Estimates, from a fitted model

Columns: ML-estimated isotropic shear modulus [GPa]; ML-estimated room-temperature thermal conductivity [W/(m K)]
AgCs2BaBr5 = 8.0 0.302
Ga3AlCaO7 = 40.4 4.31
Be2PdSi4 = 70 20.7
Dy1.85Rh0.15Se3 = 35.4 0.97
Tb1.9Gd0.1Sn2O7 = 95 2.56
Bi2Cl3 = 9.1 0.64
NiCuCr = 71 26.9
Sc2Ca = 19.7 26.8
Er0.6Zr0.4 = 26.4 9.9
Zn2Si = 51 8.5
Mg2B0.33Si0.11Sn0.55Bi0.01 = 34.4 17.6
La3FeO6 = 49.7 3.03
Zr0.25Hf0.75 = 48.2 22.7
CoMn2B2 = 127 20.2
Mo5GeB2 = 139 22.0
ScK3 = 2.01 28.8